formula, space group, system, functional, remark, transition level above valence band (0/-1) [eV]
Mg3(BO3)2, Pnnm, Li on Mg's site, ML-HSE06, further charges may be stable, 0.95
trigonal BaCu2GeS4, P3121, substitutional H on the S site (HS), ML-DD-RSH-CAM, further charges may be stable, 1.74
cubic CdS2, Pa-3, substitutional N on the S site (NS), ML-HSE06, further charges may be stable, 0.41
monoclinic Cu2SiSe3, Cc, substitutional Al on the Si site (AlSi), ML-r²SCAN with HSE06 band edges, further charges may be stable, 0.04
orthorhombic scandium(III) sulfide, Fddd, substitutional Mn on the Sc site (MnSc), ML-HSE06, further charges may be stable, 0.88
orthorhombic strontium trisulfide, Aea2, H interstitial (H_i), ML-r²SCAN+rVV10 with HSE06 band edges, further charges may be stable, 0.36
MgGa2Te4, I-4, Te vacancy, ML-HSE06, further charges may be stable, 1.53
monoclinic Ba2GaGeN, P21/m, substitutional Cs on the Ba site (CsBa), ML-HSE06, further charges may be stable, 0.00
CaGa2Te4, Fddd, Ga on Ca's site, ML-DD-RSH-CAM, further charges may be stable, 0.49
monoclinic KAuGeS3, Pm, substitutional Li on the K site (LiK), ML-r²SCAN+rVV10 with HSE06 band edges, further charges may be stable, 2.37
Pb2NdAl3O8, Pn-3m, O vacancy, ML-DD-RSH-CAM, further charges may be stable; 4f levels left out, 4.95
monoclinic P2Te2O9, Cc, substitutional Sn on the Te site (SnTe), ML-DD-RSH-CAM, further charges may be stable, 4.22
monoclinic Sr8Ac3Hf4Br3O19, P2, O-on-Br antisite (OBr), ML-HSE06, further charges may be stable, 1.24
CaTiTeO6, P312, P on O's site, ML-HSE06, further charges may be stable, 3.43
monoclinic Ca3B2As4, C2/c, B interstitial (B_i), ML-r²SCAN with HSE06 band edges, further charges may be stable, 0.68
tetragonal CaCu2GeS4, I-42m, substitutional P on the S site (PS), ML-r²SCAN+rVV10 with HSE06 band edges, further charges may be stable, 0.98